Estimates, from a fitted model

For each compound: ML-estimated thermal conductivity κ [W/(cm K)]; ML-estimated Debye temperature [K]; ML-estimated modulus of rigidity [gigapascals]
Co3Hf3Sb4: 0.0466, 330, 79
CrIO (Pmmn): 0.063, 240, 23
CrGaSb: 0.082, 290, 39
Al5Er3Se12: 0.0130, 250, 26
Bi2KCsSeS3: 0.00497, 180, 17
SnBaTe3: 0.00439, 150, 12
VNa3O4 (Pnma, #62): 0.0253, 420, 24
BaSi9Ni2 (P6/mmm): 0.212, 470, 58
ScCoSb: 0.0463, 340, 59
Sn3GaTl3: 0.135, 130, 13
GaTl2P5N6O: 0.0276, 330, 35
Zn0.84Sr0.034Eu0.006Ba0.12Se: 0.0126, 240, 25
Ga2Ge2S5: 0.0230, 260, 20
MnAsSe3: 0.0341, 190, 18
LaAgSeO: 0.0176, 250, 34
Fe2Al2BaSiC2: 0.054, 440, 68
Ba0.25Sr0.75TiTe3: 0.00391, 170, 17
GeTe5: 0.0338, 150, 13
K4SeO5: 0.0147, 300, 17
Ir2FeSe4: 0.0272, 230, 39
Te5Y: 0.167, 140, 14
Ga2S5: 0.0231, 270, 19
CsAg2Br3: 0.00170, 100, 5.2
Al0.8B0.2N: 0.126, 960, 140
NiNdAs2: 0.078, 300, 47
HfN0.792B0.008: 0.161, 420, 140
InSb0.87As0.13: 0.057, 210, 23
Gd4BC2O3: 0.0318, 360, 65
PbFe2O4: 0.0353, 300, 31
AuZrAs: 0.0354, 250, 49
Cu0.68Ag0.3Al0.9In0.1Te2: 0.0161, 210, 21
BiCuSeTa: 0.0255, 160, 24